A fitted model's guesses for materials that may not exist (not simulated directly)

TlAlTe2 in I4/mcm, neutral Tl vacancy, Tl-rich by ML-r²SCAN+rVV10 => ΔEf 1.07 eV
triclinic C28H24N6 in P-1, one hydrogen and one carbon atom with their lattice sites swapped, charge: 0 by ML-DFT (r2SCAN) => ΔE for site exchange of a nearby atom pair 0.83 eV